Surrogate-model predictions

estimated r²SCAN+rVV10 gives LaZn$_{5}$(0001)/indium disilicate (110) (remark: this method failed a lab check: work of separation) a W$_{sep}$ of 1.76 J/m^2. estimated r²SCAN+rVV10 predicts that Ti$_{3}$AlC(111)/YZn(100) has a W$_{sep}$ of 3.3 J/m^2. estimated r²SCAN+rVV10 predicts that indium antimonide (110)/potassium bromide (110) has a W$_{sep}$ of 0.44 J/m^2. estimated r²SCAN+rVV10 predicts that LaCu$_{2}$(10$\bar{1}$1)/dimolybdenum nitride (100) has a W$_{sep}$ of 2.58 J/m^2.